All results below come from a machine-learned surrogate that estimates what the named method would give; none is a calculation or measurement. Some random noise has been added.

The ML-estimated HSE06 result for the pairwise binding energy of the nearest-neighbour configuration of Pt occupying one Si site and substitutional P on the Ge site in SiGe, ordered as zinc blende (the real alloy is random) (remark: all defects neutral) is about 1.7 eV.
As for the dopant-decorated vacancy Bi3V in Si (Fd-3m) with a single Cl interstitial attached (remark: all defects neutral), the binding energy of the added interstitial with ML-estimated HSE06 comes out at about 2.0 eV.
For a system consisting of a defect pair in SiGe, ordered as zinc blende (the real alloy is random) with the Mg_Si substitutional defect next to one Hf atom in an interstitial position, the ML-estimated HSE06 binding energy (energy released when two neutral defects form a neutral pair) is 2.0 eV.
Method: ML-estimated HSE06; property: interstitial-to-cluster binding energy; structure: an interstitial Zn atom bound to the vacancy-centred BV cluster in Si (Fd-3m) (remark: all defects neutral); value: 5.0 eV.
This section concerns a vacancy decorated with four N on adjacent substitutional sites in silicon after capturing a single Pd interstitial, whose sequential binding energy (energy with which the preformed neutral cluster holds one further neutral interstitial) in ML-estimated HSE06 is about 0.4 eV.
The ML-estimated HSE06 prediction for the stepwise interstitial binding energy of the N4V complex in Ge after capturing interstitial Ti (remark: all defects neutral) is about 2.8 eV.
The pair binding energy (energy of the isolated neutral defects minus that of the neutral pair) that ML-estimated HSE06 assigns to the nearest-neighbour configuration of In substituting for Ge and Mn at an interstitial site in SiGe is 1.7 eV.
Using ML-estimated HSE06, we find that the pair binding energy for the C interstitial next to an extra B atom between lattice sites in SiGe, ordered as zinc blende (the real alloy is random) (remark: all defects neutral) is about 2.9 eV.
Our ML-estimated HSE06 estimate of the pair binding energy (neutral charge states, negative if unbound) for an interstitial Ti atom paired with interstitial Ag at nearest-neighbour distance in Si (Fd-3m) is 0.7 eV.
For a system consisting of one Na atom in place of a host Si atom and the In_Si substitutional defect side by side in SiGe, ordered as zinc blende (the real alloy is random) (remark: all defects neutral), the ML-estimated HSE06 pairwise binding energy is 0.7 eV.
ML-estimated HSE06 | a vacant site bordered by two Be in substitutional positions in Ge (Fd-3m) after capturing one Zn atom in an interstitial position (remark: all defects neutral) | interstitial-to-cluster binding energy | 3.19 eV
If you need the pairing energy (isolated neutral defects minus neutral pair, positive if bound) for one Sc atom in place of a host Si atom with one Au atom in place of a host Ge atom as its nearest neighbour in SiGe, ML-estimated HSE06 gives 1.3 eV.
